Output of a DFT surrogate for known or invented materials:

ZnNb$_6$Te$_8$ [P$\bar{3}$], (11$\bar{2}$0)-oriented surface; ML-r²SCAN; E$_{surf}$ 0.6 J/m^2